Surrogate-model predictions

Crystal  Space group  Case  Theory  Remark  Result
HfO2  Pca21  Al on Hf's site next to Fe on Hf's site  ML-predicted HSE06  shallow levels aren't counted  (3−/2−) level relative to the valence band maximum 3.53 eV
diamond (C)  -  (O_{C} + Mn_{i}) complex  surrogate HSE06  -  association energy (O_{C}[0] + Mn_{i}[+] → (O_{C}-Mn_{i})[+], positive means attraction) 4.29 eV
diamond-cubic Ge  -  (B_{Ge} + Na_{i}) complex  ML-HSE06  -  association energy (B_{Ge}[−] + Na_{i}[+] → (B_{Ge}-Na_{i})[0], positive means attraction) 0.26 eV
monoclinic ZrO2  P2_1/c  (S_{O} + W_{Zr}) complex  estimated HSE06  -  association energy (S_{O}[6+] + W_{Zr}[2+] → (S_{O}-W_{Zr})[8+], positive means attraction) -1.89 eV
alpha-quartz SiO2  P3_221  (Se_{O} + Sr_{Si}) complex  ML-HSE06  -  association energy (Se_{O}[0] + Sr_{Si}[−] → (Se_{O}-Sr_{Si})[−], positive means attraction) 2.39 eV
w-AlN  -  (Cl_{N} + Sr_{Al}) complex  ML-predicted HSE06  -  association energy (Fermi energy at the conduction band edge, positive means attraction) 0.63 eV
HfZrO4  Pc  (Ta_{Hf} + Zn_{Hf}) complex, an ordered alloy  surrogate HSE06  shallow levels aren't counted  (+/2+) level relative to the valence band maximum 0.46 eV
bixbyite In2O3  Ia-3  Ca on In's site next to Ti on In's site  surrogate HSE06  shallow levels aren't counted  (0/+) level relative to the valence band maximum 0.37 eV
diamond cubic Si  -  (Mg_{Si} + Sn_{Si}) complex  ML-predicted HSE06  -  association energy (Mg_{Si}[0] + Sn_{Si}[0] → (Mg_{Si}-Sn_{Si})[0], positive means attraction) 0.61 eV
BAs  F-43m  Ba migration by the vacancy mechanism, zinc-blende, on B's site, paired with a vacancy of B, charge 0  estimated r²SCAN  -  migration barrier 3.72 eV
4H-SiC  -  (Cl_{C} + Sc_{Si}) complex  surrogate HSE06  -  association energy (Cl_{C}[3+] + Sc_{Si}[−] → (Cl_{C}-Sc_{Si})[2+], positive means attraction) 2.28 eV
zinc-blende ZnS  F-43m  Sr on Zn's site next to a vacancy of S  ML-estimated HSE06  -  association energy (neutral pair from neutral constituents, positive means attraction) 0.91 eV
zinc-blende SiGe  F-43m  P on Ge's site next to S on Si's site, an ordered alloy  estimated HSE06  -  association energy (neutral pair from neutral constituents, positive means attraction) 0.99 eV
BN  F-43m  (Nb_{B} + Cr_{i}) complex  estimated HSE06  shallow levels aren't counted  (0/+) level relative to the valence band maximum 3.7 eV
sinoite (Si2N2O)  -  (Be_{Si} + H_{i}) complex  estimated HSE06  -  association energy (Be_{Si}[0] + H_{i}[+] → (Be_{Si}-H_{i})[+], positive means attraction) 1.12 eV
rutile SnO2  P42/mnm  C on O's site next to Fe on Sn's site  estimated HSE06  -  association energy (C_{O}[−] + Fe_{Sn}[0] → (C_{O}-Fe_{Sn})[−], positive means attraction) 0.33 eV